Rough figures, taken from calculations and perturbed at random.

The table lists the approximate r²SCAN shift of the band offsets (In0.25Ga0.75N less GaN) for Al substituting for Ga or In at the In0.25Ga0.75N/GaN(0001) interface (0.71×10¹⁴ per cm²) as 0.03 eV.
For the shift of the band offsets (In0.5Al0.5As less InP) of Ga substituting for Al or In at the In0.5Al0.5As/InP(001) interface (1.43×10¹⁴ per cm²), approximate HSE06 yields about 0.0 eV.
The approximate HSE06 number for the shift of the band offsets (GaAs less Ge) of C substituting for Ge at the interface between GaAs and the Ge(110) substrate (1.46×10¹⁴ per cm²) is 0.05 eV.
For Ge on (001) Si with Sn substitution for either Ge or Si at the interface (0.84×10¹⁴ per cm²), approximate r²SCAN gives the shift of the band offsets (Ge less Si) as about 0.00 eV.
For reference, the approximate r²SCAN shift of the band offsets (Si0.75Ge0.25 less Si) for O_i at the Si0.75Ge0.25/Si(001) heterointerface (0.84×10¹⁴ per cm²) (remark: the alloy is an ordered stand-in; a nearly equal site gives another shift) is about 0.02 eV.
Based on approximate r²SCAN, the shift of the band offsets (In0.5Al0.5As less InP) for Sb substituting for As or P at the In0.5Al0.5As/InP(001) interface (0.72×10¹⁴ per cm²) is estimated at 0.0 eV.
We report the approximate r²SCAN shift of the band offsets (Al0.25Ga0.75N less GaN) for substitutional Sb on the N site at the Al0.25Ga0.75N/GaN(0001) interface (0.71×10¹⁴ per cm²) as about -0.07 eV.
Result for Bi substituting for As or P at the In0.5Ga0.5P/GaAs(001) interface (1.56×10¹⁴ per cm²), approximate HSE06 level, shift of the band offsets (In0.5Ga0.5P less GaAs): about 0.01 eV.
Next is the chlorine interstitial at the interface between InAs and the GaSb(001) substrate (1.33×10¹⁴ per cm²), where approximate HSE06 puts the shift of the band offsets (InAs less GaSb) at about 0.18 eV.
The shift of the band offsets (AlN less GaN) for substitutional P on the N site at the AlN/GaN(0001) interface (0.71×10¹⁴ per cm²), according to approximate r²SCAN, is about -0.05 eV.
What does approximate HSE06 give for the shift of the band offsets (Si0.5Ge0.5 less Ge) of Pb_Ge or Pb_Si at the Si0.5Ge0.5/Ge(001) heterointerface (1.55×10¹⁴ per cm²) (remark: the alloy is an ordered stand-in)? about 0.0 eV.
If you need the shift of the band offsets (Si0.75Ge0.25 less Si) for Pb in place of Ge or Si at the interface of Si0.75Ge0.25 on Si(110) (0.6×10¹⁴ per cm²) (remark: the alloy is an ordered stand-in), approximate r²SCAN gives about -0.02 eV.
If you need the shift of the band offsets (Al0.25Ga0.75As less GaAs) for Fe substituting for Al or Ga at the Al0.25Ga0.75As/GaAs(001) interface (1.56×10¹⁴ per cm²), approximate r²SCAN gives 0.01 eV.
